Machine-learning estimates (not first-principles results).

formula & symmetry & theory & plasma frequency [eV] \\
\hline
BaAu$_{2}$GaAl & I-4m2, tetragonal & ML-r²SCAN & 4.96 \\
Mn15Si3Mo6P10 & R-3c & ML-r²SCAN & 1.52 \\
Ni$_{4}$As$_{3}$Se$_{5}$ & R3, rhombohedral & ML-r²SCAN & 2.50 \\
PdPtAuBi2 & P21/m & ML-r²SCAN+rVV10 & 4.44 \\
Nb$_{3}$Ti$_{8}$Ir & R3m, rhombohedral & ML-r²SCAN & 2.35 \\
chromium germanium carbide (Cr$_{2}$GeC) & R-3m, rhombohedral & ML-r²SCAN & 3.12 \\
WPt$_{9}$Ga$_{2}$ & P4/mmm, tetragonal & ML-r²SCAN & 2.48 \\
Y2Sc3TiZn6 & Cm & ML-r²SCAN & 2.57 \\
V2GeTi3 & Cmmm & ML-r²SCAN & 2.47 \\
Mg$_{2}$Ag$_{5}$Sn & P-1, triclinic & ML-r²SCAN & 6.03 \\
V$_{3}$AuIr & Cmcm, orthorhombic & ML-r²SCAN & 2.92 \\
Ti$_{3}$Al$_{7}$Si$_{3}$Os$_{4}$ & C2/c, monoclinic & ML-r²SCAN & 1.84 \\
TaMo2Rh & F-43m & ML-r²SCAN & 4.78 \\
Mn$_{5}$Rh$_{6}$Cu & Immm, orthorhombic & ML-r²SCAN & 3.53 \\
Ca$_{6}$Zn$_{5}$Sn & Immm, orthorhombic & ML-r²SCAN & 4.52 \\
CaAuBi2 & I4/mmm & ML-r²SCAN+rVV10 & 4.96 \\
Ag3Au2Ga2 & C2/m & ML-r²SCAN & 6.48 \\
HoHfZn5Cu2Au & P4/mmm & ML-r²SCAN & 4.78 \\
Pt$_{4}$Ag$_{4}$Ga & P-3m1, trigonal & ML-r²SCAN & 6.30 \\
LaYRu2Si2 & P4mm & ML-r²SCAN & 3.03 \\
Fe$_{56}$CoCu$_{4}$Ir$_{3}$ & Cmmm, orthorhombic & ML-r²SCAN & 4.37 \\
Fe2AsTe3 & Pm & ML-r²SCAN & 1.73 \\
Gd25Mo3O48 & I4/mmm & ML-r²SCAN & 0.60 \\
Ti$_{2}$FeGe$_{2}$ & Cmmm, orthorhombic & ML-r²SCAN & 3.02 \\
LaTiFe4SiGe4 & Pmma & ML-r²SCAN & 1.81 \\
Zr10Fe8CoRu & P6/mmm & ML-r²SCAN & 2.43 \\
Ti$_{2}$In & P-3m1, trigonal & ML-r²SCAN & 2.26 \\
La$_{3}$Mg$_{25}$Al$_{5}$Rh$_{4}$ & I4$_{1}$/amd, tetragonal & ML-r²SCAN & 2.38 \\
ScTi$_{7}$Co$_{4}$P$_{10}$ & P3m1, trigonal & ML-r²SCAN & 1.84 \\
LaFeGa$_{4}$ & Pmma, orthorhombic & ML-r²SCAN & 2.22 \\
Si$_{6}$O$_{2}$N & Pnnm, orthorhombic & ML-r²SCAN & 2.20 \\
YNi$_{4}$Ag & F-43m, cubic & ML-r²SCAN & 3.37 \\